ML estimates for possibly hypothetical materials (not calculations)

the InAlP₂(001)/ZrGa₂ interface was studied in ML-r²SCAN, where its interface energy equals 0.35 J/m². Within ML-r²SCAN, HfMo2 on Si(001) is found to have an interface energy of 0.22 J/m². the aluminum nitride (101̄0)/TaIr₃ interface was studied in ML-r²SCAN, where its interface energy equals 2.91 J/m². Within ML-r²SCAN, ZrB2 on AlGaSb2(110) is found to have an interface energy of 1.78 J/m². Within ML-r²SCAN, ZrRu on O-terminated diamond(111) is found to have an interface energy of -5.69 J/m². Within ML-r²SCAN, the AlGaN₂(101̄0)/ScAu interface is found to have an interface energy of -0.80 J/m². Within ML-r²SCAN, Fe3Si on Si(110), with segregated As is found to have an interface energy of 1.81 J/m². Within ML-r²SCAN, the gallium arsenide (100)/tantalum interface is found to have an interface energy of 0.39 J/m².